Machine-learning estimates, not calculations

formula & theory & remark & result \\
\hline
SrAg$_{5}$ (0001) (P6/mmm)/Ba$_{5}$Ta$_{4}$O$_{15}$ (0001) (P-3m1) junction & surrogate r2SCAN+rVV10 & this method failed a lab check: work of separation & work of interfacial separation 1.1 J/m^2 \\
C (0001) (P6$_{3}$/mmc)/Nb$_{6}$C$_{5}$ (11-1) (C2/m) junction & surrogate r2SCAN+rVV10 & - & work of interfacial separation 1.2 J/m^2 \\
Ni (111)/NiSi$_{2}$ (110) interface & surrogate r2SCAN+rVV10 & this method has passed no lab check, and failed one on pairs that react & work of separation (WoS) 4.1 J/m^2 \\
NbIr (100) (P4/mmm)/AgAlTe$_{2}$ (110) (I-42d) junction & surrogate r2SCAN+rVV10 & this method failed a lab check: work of separation & work of interfacial separation 2.2 J/m^2 \\
Ta (110)/YB-terminated YB$_{2}$ (11−21) interface & surrogate r2SCAN+rVV10 & this method has passed no lab check, and failed one on pairs that react & work of separation (WoS) 4 J/m^2 \\
TiO (20-1) (C2/m)/YSi$_{2}$ (10-10) (P6/mmm) junction & surrogate r2SCAN+rVV10 & - & work of interfacial separation 2.5 J/m^2 \\
SnS (100) (Pnma)/ZnS (111)B (F-43m) junction & surrogate r2SCAN+rVV10 & - & work of interfacial separation 0.5 J/m^2 \\
Pm-3m MgPd(100) on P4/mmm TaRu(111) & surrogate r2SCAN+rVV10 & - & work of interfacial separation 3.9 J/m^2 \\
LaPt$_{2}$ (111) (Fd-3m)/ScPd$_{3}$ (100) (Pm-3m) junction & surrogate r2SCAN+rVV10 & - & work of interfacial separation 3.1 J/m^2 \\
Mg (0001)/TaC (110) interface & surrogate r2SCAN+rVV10 & this method has passed no lab check, and failed one on pairs that react & work of separation (WoS) 3 J/m^2 \\
TiIr$_{3}$ (100) (Pm-3m)/Ti$_{3}$Ge (110) (I-4) junction & surrogate r2SCAN+rVV10 & - & work of interfacial separation 5 J/m^2 \\
TiSi (001) (Pnma)/Zr$_{2}$Se (010) (Pnnm) junction & surrogate r2SCAN+rVV10 & - & work of interfacial separation 3 J/m^2 \\